formula & space group & case & theory & ionization potential (IP) [eV] \\
\hline
Mg$_2$Al$_2$S$_5$(11-1) & C2/c & - & ML-r2SCAN & 6.27 \\
U$_2$YRb$_3$S$_6$(111) & C2/m & - & ML-r²SCAN+rVV10 & 2.20 \\
CaTiO3 & Pm-3m & (211) surface & ML-r2SCAN & 6.61 \\
BiK$_4$Te$_3$(10-1) & P2$_1$ & - & ML-r2SCAN & 3.28 \\
Ge$_3$Ir$_2$S$_3$(10-11) & R-3 & - & ML-r2SCAN & 5.03 \\
Na2PtFeS4 & P-42m & (100) surface & ML-r2SCAN & 4.64 \\
Ni$_2$Y$_2$O$_5$(102) & P4/mmm & - & ML-r²SCAN+U & 4.85 \\
LiBF$_4$(110) & P4$_2$/nmc & - & ML-r2SCAN & 9.83 \\
Sr3PbSeS3 & Pm-3m & (211) surface & ML-r²SCAN+rVV10 & 4.17 \\
Ba2ZrNb2S9 & R-3c & (11-20) surface & ML-r2SCAN & 6.05 \\
Ti$_3$N$_4$(100) & Pnma & - & ML-r2SCAN & 5.89 \\
Mg$_2$CaN$_2$(01-12) & P-3m1 & - & ML-r²SCAN+rVV10 & 3.33 \\
TiMg$_2$GeN$_4$(021) & Pmn2$_1$ & - & ML-r2SCAN & 4.62 \\
MoO$_2$(310) & Pbcn & - & ML-r²SCAN+U & 5.41 \\
Ir$_2$Ti$_3$CaO$_{11}$(011) & P-1 & - & ML-r2SCAN & 5.57 \\
C$_{10}$H$_8$O$_3$(011) & P2$_1$/c & - & ML-r2SCAN & 5.50 \\
ZnMg$_5$Se$_6$(10-1) & C2/m & - & ML-r2SCAN & 5.44 \\
CuYTeSe(10-2) & P2$_1$/c & - & ML-r²SCAN+rVV10 & 4.99 \\
TiKOF$_3$(101) & Ama2 & - & ML-r2SCAN & 7.09 \\
InAmO$_3$(011) & Pnma & - & ML-r2SCAN & 4.37 \\
AlGa$_2$Fe(100) & P4$_2$nm & - & ML-r²SCAN+rVV10 & 4.46 \\
CuMnF$_4$(11-1) & P2$_1$/c & - & ML-r²SCAN+U & 6.75 \\
Si$_{10}$H$_{31}$C$_{22}$(111) & P-1 & - & ML-r²SCAN+rVV10 & 4.16 \\
AlZnSbTe(120) & Pmn2$_1$ & - & ML-r2SCAN & 5.16 \\
Ba5In4Se4S7 & Imm2 & (110) surface & ML-r²SCAN+rVV10 & 5.37 \\
RuLiS$_8$F$_{24}$(100) & Cmm2 & - & ML-r²SCAN+rVV10 & 7.24 \\
C$_{36}$H$_{38}$(010) & P-1 & - & ML-r2SCAN & 4.58 \\
VTiAgO$_5$(111) & Cm & - & ML-r2SCAN & 6.67 \\
Ga$_4$VAl$_4$N$_{11}$(101) & P4$_2$/mnm & - & ML-r2SCAN & 4.92 \\
Gd6TeO12 & R-3 & (3-1-21) surface & ML-r2SCAN & 5.50 \\
W$_4$HgS$_8$(111) & Amm2 & - & ML-r2SCAN & 5.17 \\
MnBi$_2$O$_4$(001) & P4/n & - & ML-r2SCAN & 3.92 \\